The (110) surface of Ba7CaTi8O24 [I4mm] was studied in ML-DFT (r2SCAN), where its direction-averaged surface stress (tensile positive) equals -0.47 N/m.